| Crystal | Method | Remark | W_sep [J m⁻²] |
|---|---|---|---|
| Mg(0001)–Si3N4(0001) (α-silicon nitride structure) interface | ML-r2SCAN+rVV10 | this method failed a lab check | 1.7 |
| Ba(110) on Ti-ended TiB2(0001) (aluminium diboride structure) | ML-r2SCAN+rVV10 | this method failed a lab check | 1.9 |
| CuPd(110)–Pb-terminated PbTiO3(100) (tetragonal perovskite type) interface | ML-r2SCAN+rVV10 | this method failed a lab check | 1.1 |
| Os(0001)–LiCl(001) (rock salt type) interface | ML-r2SCAN+rVV10 | this method failed a lab check | 0.5 |